LiScSi2O6 (space group C2/c), Si on Sc's site, in the growth that favours it most
functional: ML-r2SCAN with HSE06 band edges
remark: further charges may be stable
defect formation energy of the 0 charge state for E$_F$ at the valence band edge: 2.89 eV

ordered Ge$_{0.5}$Si$_{3.5}$As$_3$ (space group C2/m, monoclinic), Sb$_{\mathrm{Ge}}$ defect, at the chemical potential limit most favorable to the defect
functional: ML-r2SCAN with HSE06 band edges
remark: further charges may be stable
defect formation energy of the 0 charge state for E$_F$ at the valence band edge: 1.22 eV

Cs2NaAl3F12 (space group R-3m), Si on Al's site, in the growth that favours it most
functional: ML-r2SCAN with HSE06 band edges
remark: further charges may be stable
defect formation energy of the 0 charge state for E$_F$ at the valence band edge: 2.67 eV

LiInSeS (space group Cc, monoclinic), V$_{\mathrm{Li}}$ defect, at the chemical potential limit most favorable to the defect
functional: ML-r2SCAN+rVV10 with HSE06 band edges
remark: further charges may be stable
defect formation energy of the 0 charge state for E$_F$ at the valence band edge: 1.45 eV

Cu2InGaS4 (space group I-4), Mg on In's site, in the growth that favours it most
functional: ML-r2SCAN with HSE06 band edges
remark: further charges may be stable
defect formation energy of the 0 charge state for E$_F$ at the valence band edge: 0.83 eV

BaCa$_2$Se$_3$ (space group P-3m1, trigonal), Ca$_{\mathrm{Ba}}$ defect, at the chemical potential limit most favorable to the defect
functional: ML-r2SCAN+rVV10 with HSE06 band edges
remark: further charges may be stable
defect formation energy of the 0 charge state for E$_F$ at the valence band edge: -0.02 eV

Bi$_2$P$_4$O$_{13}$ (space group C2/c, monoclinic), H$_{\mathrm{i}}$ defect, at the chemical potential limit most favorable to the defect
functional: ML-r2SCAN with HSE06 band edges
remark: further charges may be stable
defect formation energy of the 0 charge state for E$_F$ at the valence band edge: 2.42 eV

RbK₂Ho(PO₄)₂ (space group No. 164), substitutional Sr on the Rb site (Sr_Rb), in the growth limit that most favours this defect
functional: ML-r2SCAN with HSE06 band edges
remark: further charges may be stable
defect formation energy of the 0 charge state for E$_F$ at the valence band edge: 2.73 eV

AgGa$_5$Te$_8$ (space group P-42m, tetragonal), Sr$_{\mathrm{Ag}}$ defect, at the chemical potential limit most favorable to the defect
functional: ML-r2SCAN+rVV10 with HSE06 band edges
remark: further charges may be stable
defect formation energy of the 0 charge state for E$_F$ at the valence band edge: 2.23 eV

ordered AgAlSe$_{1.5}$S$_{0.5}$ (space group C2, monoclinic), Se$_{\mathrm{Al}}$ defect, at the chemical potential limit most favorable to the defect
functional: ML-r2SCAN with HSE06 band edges
remark: further charges may be stable
defect formation energy of the 0 charge state for E$_F$ at the valence band edge: 2.09 eV

CuScS2 (space group P3m1), Ho on Sc's site, in the growth that favours it most
functional: ML-r2SCAN with HSE06 band edges
remark: further charges may be stable
defect formation energy of the 0 charge state for E$_F$ at the valence band edge: 0.15 eV

LaMg$_3$Sb$_3$ (space group R-3, rhombohedral), La$_{\mathrm{i}}$ defect, at the chemical potential limit most favorable to the defect
functional: ML-r2SCAN+rVV10 with HSE06 band edges
remark: further charges may be stable
defect formation energy of the 0 charge state for E$_F$ at the valence band edge: 1.63 eV